Estimates from a network trained on simulations for real and hypothetical materials.

triclinic SrCaMn$_4$CuNiO$_{10}$ (P-1) was studied in ML-r2SCAN+U, where its estimated band gap equals 0.35 eV. Within ML-DFT (r2SCAN), a neutral missing O atom in cubic Ac$_2$MgRuO$_6$ (Fm-3m) (O-rich) is found to have a formation energy of 4.74 eV. a (11-26)-oriented rhombohedral ZnIrF$_6$ surface (R-3) (from the bulk band edges) was studied in ML-hybrid DFT (HSE06), where its ionization potential equals 9.15 eV. Within ML-r2SCAN on a learned potential's paths, O vacancy (v_O) diffusion in Ca2MgUO6 (Fm-3m, #225) (ion charge: -2, path: the easiest) is found to have a migration barrier of 0.61 eV.